Estimated by a model fitted to DFT

| compound | method | remark | result |
|---|---|---|---|
| I4/mcm Cr5B3(101) on F-43m CuCl(110) | ML-predicted r2SCAN+rVV10 | this method failed a lab check: work of separation | work of separation (WoS) 2.14 J/m² |
| P213 RuSi(100) on Fm-3m CdO(100) | ML-predicted r2SCAN+rVV10 | - | work of separation (WoS) 2.15 J/m² |
| Pb(111) deposited on MgF2(100) (rutile structure) | ML-predicted r2SCAN+rVV10 | this method failed a lab check: a work of adhesion's change between two substrates | interfacial cleavage energy 0.29 J/m² |
| Pt(111) deposited on IrO2(101) (rutile structure) | ML-predicted r2SCAN+rVV10 | this method has passed no lab check, and failed one on pairs that react | interfacial cleavage energy 2.15 J/m² |
| hexagonal NbN(10-11)/tetragonal K2HgO2(001) interface | ML-predicted r2SCAN+rVV10 | this method failed a lab check: work of separation | work of separation (WoS) 3.51 J/m² |
| Pnma NiSi(111) on P-3m1 TiSe2(0001) | ML-predicted r2SCAN+rVV10 | - | work of separation (WoS) 1.29 J/m² |
| fcc Ni(100)/CsCl-type NdCd(110) interface | ML-predicted r2SCAN+rVV10 | - | work of separation (WoS) 3.38 J/m² |
| Ca(111) deposited on VN(110) (rock salt structure) | ML-predicted r2SCAN+rVV10 | this method has passed no lab check, and failed one on pairs that react | interfacial cleavage energy 2.64 J/m² |